Formula & Space group & System & Theory & Mean tensile surface stress (τ11 + τ22)/2 [N/m] \\
\hline
CaRuAu2 & P4/mmm & (110) surface & ML-r2SCAN & 1.66 \\